Estimated by a model fitted to DFT

ML-r2SCAN+rVV10 predicts that Pna21 ZnCl2(010) on F-43m TiPtSn(110) has a work of separation of 1.25 J/m^2.

ML-r2SCAN+rVV10 predicts that P63/mmc Hf(0001) on R-3m Sr3P2O8(01-12) (remark: this method failed a lab check: work of separation) has a work of separation of 1.51 J/m^2.

ML-r2SCAN+rVV10 predicts that C2/m CoGe(001) on I4/mcm Ni2B(211) has a work of separation of 3.61 J/m^2.

ML-r2SCAN+rVV10 gives a film of Ta₂Se₃(10-1) on Li₂CeP₂(0001) (remark: this method failed a lab check: work of separation) a work of separation of 0.41 J/m^2.

ML-r2SCAN+rVV10 predicts that a film of cubic GeTe(110) on SrS₂(112) has a work of separation of 0.79 J/m^2.

ML-r2SCAN+rVV10 predicts that a film of WN(10-10) on Si(100) (remark: this method failed a lab check: work of separation) has a work of separation of 1.7 J/m^2.

ML-r2SCAN+rVV10 gives a film of HfSi(110) on NaF(100) (remark: this method failed a lab check: work of separation) a work of separation of 0.67 J/m^2.

ML-r2SCAN+rVV10 predicts that P213 RhSi(100) on P42/mnm CoF2(100) (remark: this method failed a lab check: work of separation) has a work of separation of 0.6 J/m^2.

ML-r2SCAN+rVV10 predicts that Fm-3m TaN(100) on P42/mnm NiF2(100) (remark: this method failed a lab check: work of separation) has a work of separation of 1.4 J/m^2.

ML-r2SCAN+rVV10 gives P-3m1 SiTe2(01-11) on I4/mmm NbGa3(001) a work of separation of 1.62 J/m^2.

ML-r2SCAN+rVV10 predicts that a film of CaAg(010) on Ba₂ZnN₂(101) (remark: this method failed a lab check: work of separation) has a work of separation of 0.99 J/m^2.

ML-r2SCAN+rVV10 gives a film of HoRh(110) on SrNbO₃(010) a work of separation of 2.91 J/m^2.

ML-r2SCAN+rVV10 predicts that a film of CaSe(100) on K₂PdCl₆(100) has a work of separation of 0.25 J/m^2.

ML-r2SCAN+rVV10 gives a film of Ho(10-11) on In(001) a work of separation of 2.26 J/m^2.

ML-r2SCAN+rVV10 gives Fm-3m SnTe(110) on P-4m2 CdZnTe2(100) [zincblende (110)] a work of separation of 0.57 J/m^2.

ML-r2SCAN+rVV10 predicts that Pm-3m SrZrO3(100) on Cmc21 Cs2Se3(010) has a work of separation of 0.57 J/m^2.

ML-r2SCAN+rVV10 gives a film of TaB(010) on AlP(110) (remark: this method failed a lab check: work of separation) a work of separation of 3.19 J/m^2.

ML-r2SCAN+rVV10 gives β-NaFeO2-structured MgSiN₂(100) covered by Sr(001) (remark: this method failed its lab check) a work of separation of 1.64 J/m^2.

ML-r2SCAN+rVV10 gives Pcca BiGaO3(001) on Pna21 CdP2(100) a work of separation of 0.91 J/m^2.

ML-r2SCAN+rVV10 predicts that a film of MoB(001) on Cu₃Sn(001) has a work of separation of 2.63 J/m^2.

ML-r2SCAN+rVV10 gives a film of PrH₂(110) on Ca₃WO₆(001) (remark: this method failed a lab check: work of separation) a work of separation of 1.38 J/m^2.

ML-r2SCAN+rVV10 predicts that Pm-3m TbZn(111) on I4/mcm Ta5Ge3(110) has a work of separation of 3.38 J/m^2.

ML-r2SCAN+rVV10 gives a film of NiS(11-20) on MoSi₂(101) a work of separation of 2.13 J/m^2.

ML-r2SCAN+rVV10 gives a film of SrPd₅(10-10) on HoS(100) a work of separation of 2.4 J/m^2.